Calculated results with some random noise added

{"formula": "monoclinic ZrO2", "case": "complex of an O vacancy and a vacancy on the Zr site", "xc": "approximate HSE06", "remark": "v_Zr can rearrange into a lower defect", "stabilization energy of the pair in v_O(+1) + v_Zr(-4) → v_O–v_Zr(-3) [eV]": 1.69}
{"formula": "α-Al2O3", "case": "nearest-neighbor pair of a Mg_Al substitution and substitutional carbon on the oxygen sublattice", "xc": "approximate HSE06", "remark": "the host may rearrange around C_O–Mg_Al(+3); C_O(+4) may not be converged", "charge-conserving binding energy for C_O(+4) + Mg_Al(-1) → C_O–Mg_Al(+3) [eV]": 2.23}
{"formula": "B4 ZnO", "case": "S-on-O substitution paired with a single Na atom replacing Zn at nearest-neighbour distance", "xc": "approximate HSE06", "remark": "a level of Na_Zn may be missing", "energy released by the reaction Na_Zn(-1) + S_O(0) → Na_Zn–S_O(-1) [eV]": -0.29}
{"formula": "4H-SiC", "case": "nearest-neighbor pair of a H_i interstitial and a B_Si substitution", "xc": "approximate HSE06", "0/-1 thermodynamic level (from VBM) [eV]": 3.04}
{"formula": "monoclinic HfO2", "sg": "P21/c", "case": "Al on Hf's site next to Y on Hf's site", "xc": "approximate HSE06", "binding energy of the pair in charge state -2 [eV]": -0.03}
{"formula": "β-Ga2O3", "case": "Be_Ga-Zn_Ga complex", "xc": "approximate HSE06", "transition level below conduction band (0/-1) [eV]": 2.63}
{"formula": "wurtzite BeO", "case": "B on Be's site next to a vacancy of Be", "xc": "approximate HSE06", "depth of the +1/0 level below the CBM [eV]": 8.43}
{"formula": "rhombohedral LaAlO3", "case": "Ca on La's site next to Ca on La's site", "xc": "approximate HSE06", "binding energy of the +1 complex [eV]": 0.26}
{"formula": "WSe2", "sg": "P63/mmc", "case": "Fe_i with charge +1, bulk 2H, unpaired electrons: 3", "xc": "approximate r2SCAN", "migration barrier (within the (0 0 1) plane) [eV]": 1.03}
{"formula": "zinc-blende InP", "case": "Se_P–V_P complex in charge state 0", "xc": "approximate HSE06", "migration barrier (in all three dimensions) [eV]": 1.52}
{"formula": "InGaZnO4", "sg": "P2/m", "case": "single O vacancy paired with N on the O sublattice at nearest-neighbour distance, an ordered alloy", "xc": "approximate HSE06", "remark": "N_O–v_O(+6) may not be converged; N_O(+4) may not be converged", "energy gain upon N_O(+4) + v_O(+2) → N_O–v_O(+6) [eV]": -1.86}
{"formula": "MgO", "case": "mobile interstitial P in the +3 charge state, rock-salt", "xc": "approximate r2SCAN", "migration barrier (in all three dimensions) [eV]": 2.01}